{"compound": "MoW on amorphous Al2O3", "method": "ML-r²SCAN", "remark": "a learned potential made the glass", "rigid work of separation [J/m2]": 2.34}
{"compound": "largely disordered CrZr/amorphous ZrO₂ interface", "method": "ML-r²SCAN", "remark": "a learned potential made the glass", "rigid work of separation [J/m2]": 4.40}
{"compound": "Al₃Ca/amorphous ZrO₂ interface", "method": "ML-r²SCAN", "remark": "a learned potential made the glass", "rigid work of separation [J/m2]": 2.08}
{"compound": "Ga₃Ni/amorphous ZrO₂ interface, with 4.5 interfacial O atoms per nm²", "method": "ML-r²SCAN", "remark": "a learned potential made the glass", "rigid work of separation [J/m2]": 2.60}
{"compound": "Pt₃In/amorphous ZrO₂ interface", "method": "ML-r²SCAN", "remark": "a learned potential made the glass", "rigid work of separation [J/m2]": 1.22}
{"compound": "AgCd/amorphous HfO₂ interface", "method": "ML-r²SCAN", "remark": "a learned potential made the glass", "rigid work of separation [J/m2]": 0.60}
{"compound": "Pt3Ir on amorphous HfO2", "method": "ML-r²SCAN", "remark": "a learned potential made the glass", "rigid work of separation [J/m2]": 1.56}
{"compound": "crystalline AuRu/amorphous HfO₂ interface, with 7 interfacial O atoms per nm²", "method": "ML-r²SCAN", "remark": "a learned potential made the glass", "rigid work of separation [J/m2]": 2.19}
{"compound": "PtW on amorphous HfO2", "method": "ML-r²SCAN", "remark": "a learned potential made the glass", "rigid work of separation [J/m2]": 2.36}
{"compound": "NbCd/amorphous Al₂O₃ interface", "method": "ML-r²SCAN", "remark": "a learned potential made the glass", "rigid work of separation [J/m2]": 0.71}
{"compound": "Ta3Sc on amorphous Al2O3 with 4.5 O/nm² between them", "method": "ML-r²SCAN", "remark": "a learned potential made the glass", "rigid work of separation [J/m2]": 3.02}
{"compound": "IrZn/amorphous Al₂O₃ interface, with 2 interfacial O atoms per nm²", "method": "ML-r²SCAN", "remark": "a learned potential made the glass", "rigid work of separation [J/m2]": 1.89}
{"compound": "crystalline Ir₃NbN₄/amorphous Al₂O₃ interface, with 2 interfacial O atoms per nm²", "method": "ML-r²SCAN", "remark": "a learned potential made the glass", "rigid work of separation [J/m2]": 2.46}
{"compound": "crystalline RuW/amorphous ZrO₂ interface", "method": "ML-r²SCAN", "remark": "a learned potential made the glass", "rigid work of separation [J/m2]": 2.91}
{"compound": "largely disordered Ta₃La/amorphous Al₂O₃ interface, with 2 interfacial O atoms per nm²", "method": "ML-r²SCAN", "remark": "a learned potential made the glass", "rigid work of separation [J/m2]": 3.35}
{"compound": "GaV on amorphous HfSiO4", "method": "ML-r²SCAN", "remark": "a learned potential made the glass", "rigid work of separation [J/m2]": 0.46}